# Neural-network predictions for real and hypothetical materials

UAc2CaSiO9 (space group Pmn21), (0 1 0) face / ML-r2SCAN meta-GGA / γ_surf 0.90 J/m2